Estimated by a model fitted to DFT

Q: What does ML-HSE06 give for the nearest-neighbour pair of B occupying one Hf site and one Sn atom in place of a host Hf atom in monoclinic HfO2?
A: The binding energy of the neutral pair is 0.25 eV.

Q: What does estimated HSE06 give for the Ti_Al-Co_i pair in α-Al2O3?
A: The binding energy of the neutral pair is 1.83 eV.